Estimates, from a fitted model

ML-estimated hardness [GPa]
PbO0.8Se0.2 1.62
BaNaMg6AsP4 4.12
ScSiSe3 2.43
Yb3In5O12 10.7
Rh7F3 3.21
Ti0.738Co0.082Ta0.1Al1.08 [P4/mmm] 5.4
BaCaSi 1.90
Cu1.1Pt0.83Pd0.14Bi0.9409P0.0291S2.96 1.56